Pt(111) contact to trigonal GeO₂(101̄0)
functional: ML-r²SCAN+rVV10 with HSE06 band edges
remark: this method failed a lab check
Ec − EF at the interface: 2.35 eV